Estimated by a model fitted to DFT

estimated HSE06 predicts that the (N_i + I_N) complex in AlN (remark: shallow levels aren't counted) has a transition level below conduction band (+1/-1) of 1.64 eV.